This document contains no calculations or measurements, only machine-learned estimates of what each named method would give. Some random noise has been added.

We report the ML-estimated HSE06 overall binding energy for a dopant-vacancy complex of composition In2N2V in diamond-cubic Ge (Fd-3m) (remark: all defects neutral) as 5.4 eV.
For the complex binding energy (neutral pair from neutral constituents, energy cost of separating the pair) of the Bi_Ge-Ru_Si associate in zinc-blende Si0.5Ge0.5 (ordered alloy phase), ML-estimated HSE06 yields 1.19 eV.
Estimated full dissociation energy (cost of separating the cluster into a vacancy and individual dopants, all neutral) for a complex of one vacancy and one Mg and three Be on adjoining lattice sites in diamond cubic Si (Fd-3m) (ML-estimated HSE06): about 5.9 eV.
Going by ML-estimated HSE06, the capture energy (drop in energy on adding one neutral interstitial to the neutral cluster) for a single InV defect in diamond-cubic Ge (Fd-3m) with the S_i defect attached should be about 3.2 eV.
The ML-estimated HSE06 number for the E<sub>b</sub> for neutral defects (positive = bound) of Na on Ge's site next to S on Si's site in zinc-blende SiGe (F-43m, an ordered alloy) is 3.1 eV.
Note that the ML-estimated HSE06 binding energy (positive if they attract) (between neutral defects) for the W–vacancy pair (VGe–WGe) in α-Ge is 1.83 eV.
